Surrogate-model predictions for real and hypothetical materials (not first-principles results)

When the BaMnAs₂(102) surface (P4/nmm, no. 129) is calculated with an ML model of the study of adsorption in HSE06 (starting from r²SCAN+rVV10's structures), the HSE06-calculated sulfur adsorption energy ΔE_S is -1.11 eV.

We ran ML-DFT (r2SCAN) on PtMoNb₆ (I4/mmm, no. 139) and found that its estimated bandgap is 0.00 eV.